Formula, Symmetry, System, Theory, Result
Y₂CoRuZn, Ima2, (110) facet, "ML-BEEF-vdW, on RPBE's structures", "ΔE_ads of H* (DFT, BEEF-vdW) -0.72 eV"
IrAu, P4/mmm, (112) surface, ML-RPBE, C adsorption energy (RPBE) 2.13 eV
CaAg₂In, Fm3̄m, (110) facet, ML-RPBE, E_ads of CH₃ (RPBE) 1.01 eV
LuSiRu₂Pt₂Rh₂, I2₁2₁2₁, (121) facet, ML-RPBE, E_ads of CO (RPBE) -2.05 eV
Ag₃SbSe₄, Pmn2₁, (010) facet, an ML model of the study of adsorption in HSE06 (starting from r2SCAN's structures), E_ad of N using HSE06 2.75 eV
Ni4Mg3Bi, P4/nmm, (001) surface, an ML model of the study of adsorption in HSE06 (starting from r2SCAN's structures), NH₃ adsorption energy (HSE06) -0.27 eV
NbIrPt₂, Cmcm, (001) facet, an ML model of the study of adsorption in HSE06 (starting from r2SCAN+rVV10's structures), CO adsorption energy (HSE06) -1.91 eV
Cu₁₃Co₃, P4/mmm, (113) facet, ML-r2SCAN, nitrogen adsorption energy calculated with the r²SCAN functional 0.32 eV
Sc₃Pd₆Ga₂Pb, I4/mmm, (001) facet, ML-RPBE, E_ads of OH (RPBE) 0.20 eV
HfMo₃, Immm, (010) facet, ML-r2SCAN, ΔE_CO* (r2SCAN) -2.59 eV
Ti₆InZr, Amm2, (100) facet, ML-RPBE, O adsorption energy (RPBE) -3.35 eV
Zr₆AuSn, Cm, (111̄) facet, "ML-BEEF-vdW, on RPBE's structures", "ΔE_ads of H* (DFT, BEEF-vdW) -1.00 eV"
CuGe₂Nb₃, Cc, (001) facet, ML-RPBE, N adsorption energy (RPBE) -1.11 eV
Ru₂Pd₃, I4/mmm, (001) facet, ML-RPBE, S adsorption energy (RPBE) -1.24 eV
GdBi7MnGe7Te20, Cm, (010) surface, ML-r2SCAN, ΔE_COOH* (r2SCAN) -0.46 eV
GdCo₃, Pm3̄m, (111) facet, ML-RPBE, H adsorption energy (RPBE) -0.58 eV
ZnGa₂O₄, P4₁22, (001) facet, ML-r2SCAN, hydrogen adsorption energy calculated with the r²SCAN functional -0.19 eV
La₃CoGe₃, C2/m, (511) facet, ML-RPBE, H adsorption energy (RPBE) -0.61 eV
NiPd₃Cu₃P, Pm, (011) facet, ML-RPBE, H adsorption energy (RPBE) -0.29 eV
Al₂Sc₂SnSiO, C2/m, (203̄) facet, ML-RPBE, H adsorption energy (RPBE) -0.29 eV
BiBa2TaO6, C2/m, (31-1) surface, ML-r2SCAN, ΔE_NH₃* (r2SCAN) -0.96 eV
PtTe, R-3m, (01-12) surface, ML-RPBE, E_ads of CO (RPBE) -0.65 eV
Ti₄W₇Ge₆, Pm, (100) facet, ML-RPBE, N adsorption energy (RPBE) -1.52 eV
Rh2In6Sn, P-3m1, (10-10) surface, ML-r2SCAN, fluorine adsorption energy calculated with the r²SCAN functional -0.88 eV